{"formula": "O10Sc2Si3Sn", "sg": "P2_1/m, monoclinic", "case": "point defect Ag_Sn", "xc": "ML-DFT-HSE06", "remark": "further charges may be stable", "charge-state transition level (0/-) referenced to the VBM [eV]": 1.46}
{"formula": "face-centered cubic Pd", "case": "Co in dilute solid solution", "xc": "ML-DFT-r2SCAN", "solution energy relative to the elemental solute [eV]": -0.13}
{"formula": "Au3Ga4S2Sc8 (010) surface", "sg": "Pbcn, orthorhombic", "xc": "ML-DFT-r2SCAN", "vacuum work function [eV]": 3.74}
{"formula": "a-SiO2/a-HfO2 heterostructure with a ternary oxide interlayer of 75 cation% Y and 25 cation% In", "xc": "ML-DFT-r2SCAN", "remark": "a learned potential made the glass; this method failed a lab check; the HfO2 is largely crystalline", "ΔVth [V]": -0.330}
{"formula": "MgZr5Ru6", "sg": "Immm", "xc": "ML-DFT-r2SCAN", "free-carrier plasma frequency [eV]": 4.68}
{"formula": "LaMn2Sn", "sg": "Fm-3m, cubic", "xc": "ML-DFT-r2SCAN", "remark": "without LO-TO splitting", "highest-frequency Γ mode without LO–TO splitting [cm^-1]": 177}
{"formula": "As2Zr3", "sg": "C2/m, monoclinic", "xc": "ML-DFT-r2SCAN", "bulk modulus B0 [GPa]": 126}
{"formula": "amorphous Ge33Ga8As6Si36Te17", "xc": "ML-r2SCAN+D3", "remark": "a learned potential made the glass", "formation energy E_f [eV atom⁻¹]": -0.08}
{"formula": "RuGa on diamond(001)", "xc": "ML-r2SCAN with HSE06 band edges", "remark": "this method failed a lab check", "barrier height ΦBn [eV]": 4.58}
{"formula": "NiGa2S4 bilayer", "xc": "ML-r2SCAN+rVV10", "remark": "this method failed a lab check", "separation energy per unit area [J/m^2]": 0.271}
{"formula": "N10OP6Zn", "sg": "C2/m, monoclinic", "xc": "ML-r2SCAN+rVV10", "shear modulus G [GPa]": 105}
{"formula": "InP/Hg0.0625Zn0.9375Se0.9375Te0.0625 heterojunction, pseudomorphic on CdSe(001)", "xc": "ML-HSE06 + SOC", "remark": "this method failed a lab check", "VBO (first layer − the second layer) [eV]": 0.10}
{"formula": "crystalline Ti3HfN4/Al2O3 interface, interfacial oxygen 4.5 nm⁻²", "xc": "ML-DFT-r2SCAN", "remark": "a learned potential made the glass", "unrelaxed work of separation [J/m^2]": 4.09}
{"formula": "In6O12Te (11-20) surface", "sg": "R-3, rhombohedral", "case": "from the bulk band edges", "xc": "ML-DFT-r2SCAN", "E_vac − E_VBM [eV]": 6.29}
{"formula": "Zr8CN2", "sg": "C2/m", "case": "(11-2) surface", "xc": "ML-RPBE", "RPBE ΔE_ads(*Cl) [eV]": -2.95}
{"formula": "interface between PdGa and 4H-SiC(000-1)", "xc": "ML-DFT-r2SCAN", "interface energy [J/m^2]": 1.78}